Estimates, from a fitted model

For each compound: ML-estimated heat of formation [eV atom⁻¹]; ML-estimated volume per atom [Å³/atom]; ML-estimated hardness [GPa]; ML-estimated melting point [K]
AlCd$_{2}$Ge$_{2}$P$_{5}$: -0.29, 22, 7.5, 1185
NiH$_{6}$SeO$_{7}$: -1.03, 9.1, 1.76, 631
Pt3Sb: -0.33, 16.3, 2.74, 1454
thulium phosphide: -1.74, 22, 6.8, 2935
Pr3Ga5O12: -2.86, 12.5, 12.5, 1969
KAlAg$_{3}$F$_{7}$: -2.39, 14.1, 2.27, 899
TiTl$_{4}$SnCl$_{12}$: -1.34, 28, 0.76, 616
LiSe: -1.04, 19.8, 1.14, 896
gold(III) selenide: 0.00, 24, 1.13, 763
Ce$_{3}$N$_{4}$: -1.65, 15.7, 10.4, 2009
PbRh$_{3}$: -0.09, 15.5, 2.68, 1575
cubic CaMn$_{4}$Fe$_{3}$O$_{12}$ (#204): -2.04, 9.9, 11.9, 1692
CsLi$_{3}$S$_{2}$: -1.48, 21, 1.66, 1217
In2Mo3O12: -1.93, 17.7, 3.72, 1192
La$_{3}$Y$_{22}$: -0.07, 33, 0.51, 1554
Na$_{3}$IO$_{2}$: -1.52, 19.3, 1.58, 1026